## Cd2V2O7 (cadmium pyrovanadate) (P1)
ML-r²SCAN results
G-modulus: 31.7 GPa

## Ti11O8 (Pnma)
ML-r²SCAN results
predicted Eg: 0.00 eV

## amorphous SiO2/HfO2 with a mixed-oxide dipole layer (75% V, 25% Ca)
ML-r²SCAN results
remark: a learned potential made the glass; this method failed a lab check; the HfO2 is largely crystalline
ΔVt: -0.361 V

## AlAs/AlGaAs (6.25% Al), pseudomorphic on InP(001)
ML-HSE06+SOC results
remark: this method failed a lab check
electron barrier from AlAs into Al0.0625Ga0.9375As: -0.32 eV

## SrSc2O4 (Fd-3m)
ML-PBE0 results
formation energy: -3.43 eV atom⁻¹

## ZrO2 (zirconium oxide) (Pca2_1), Gd_{Zr}
an ML model of the study of a defect (r²SCAN, against HSE06's band edges) results
remark: further charges may be stable
E_form (mid-gap Fermi level, growth conditions favoring the defect): -0.40 eV

## ScGdRb2O4(10-1) surface (P2/m)
ML-r²SCAN+rVV10 results
E_surf: 0.65 J/m^2

## CoZnLuB3 (P-3m1)
ML-r²SCAN, quasi-harmonic to first order results
αV/3 at room temperature (r2SCAN): 9.5 ppm/°C

## AgIrKGe2 (I2_13)
ML-r²SCAN results
formation energy: -0.17 eV atom⁻¹

## PdNi8Cu2Co (P3m1)
ML-r²SCAN results
formation energy: 0.05 eV atom⁻¹

## ZnBaGeS4 (Fdd2)
ML-HSE results
predicted Eg: 3.71 eV

## Zn(N3)2 (zinc azide) (P2_1/c), C_{N}
an ML model of the study of a defect (r²SCAN+rVV10, against HSE06's band edges) results
remark: further charges may be stable
E_form (mid-gap Fermi level, growth conditions favoring the defect): 1.01 eV

## CoCa7F23 (P-1)
ML-r²SCAN results
remark: without LO-TO splitting
highest optical phonon frequency at Γ: 603 cm-1

## V(110)/CrSBr(001) stack
ML-r²SCAN+rVV10 with HSE06 band edges results
remark: this method failed a lab check
n-SBH: 0.37 eV

## Mg4ZrN4 (P-1), Zr on Mg's site
ML-r²SCAN with HSE06 band edges results
remark: further charges may be stable
(0/+1) level relative to the valence band maximum: 2.40 eV

## LaGaTeO6 (P-31c)
ML-r²SCAN+rVV10 and HSE06 results
ε_inf: 3.53